Machine-learning estimates for real and hypothetical materials (not calculations)

La3NiSn in P6_3/mmc, hexagonal by ML-r2SCAN -> colour parameter L* 78
Nb4AlSnC2 in P-6m2, hexagonal by ML-r2SCAN -> colour parameter L* 73
YAu4As4 in I4/m, tetragonal by ML-r2SCAN -> colour parameter L* 77
Sc6MnZn3B4Pt9 in P4/mmm by ML-r2SCAN -> colour parameter L* 77
Nb6MnRu in I4/mmm, tetragonal by ML-r2SCAN -> colour parameter L* 83
Ba3Zn2Sn4 in C2/m, monoclinic by ML-r2SCAN -> colour parameter L* 73
Sc2CdSb in Amm2, orthorhombic by ML-r2SCAN -> colour parameter L* 70
Zr4Pt in I4/mmm by ML-r2SCAN -> colour parameter L* 82
Ti3Se in Cmcm, orthorhombic by ML-r2SCAN+rVV10 -> colour parameter L* 79
CaMg2Zn2Mn2 in R-3m, rhombohedral by ML-r2SCAN -> colour parameter L* 81
Ga5Ru4Ni in P4/n, tetragonal by ML-r2SCAN -> colour parameter L* 72
Ti2IrPd in P4/mmm, tetragonal by ML-r2SCAN -> colour parameter L* 77
La28Ga10Ir3Pt15 in R3m, rhombohedral by ML-r2SCAN -> colour parameter L* 76
Ti2Ni2Sn in P4/mbm, tetragonal by ML-r2SCAN -> colour parameter L* 81
Y6ScSn in P4/mmm by ML-r2SCAN -> colour parameter L* 76
TaVS4 in Cmm2 by ML-r2SCAN+rVV10 -> colour parameter L* 65